Q: What does ML-r2SCAN+rVV10 give for the Ag(001)/cubic perovskite-type KMgF3(110) interface (remark: this method failed a lab check)?
A: The work of separation W_sep is 0.5 J/m².

Task: estimate the ML-r2SCAN+rVV10 with HSE06 band edges result for an YH2(111) contact on ZrSe2(0001) (remark: this method failed a lab check).
Answer: electron Schottky barrier 0.2 eV

Q: What does ML-r2SCAN+rVV10 give for the (010) surface of Ag2GeS3 (Cmc21)?
A: The surface energy σ is 0.4 J/m².

Q: What does ML-DFT (r2SCAN) give for a neutral Mn vacancy in Zr12Mn11Si2Sn8 (P1) (Mn-rich)?
A: The defect formation energy is 0.8 eV.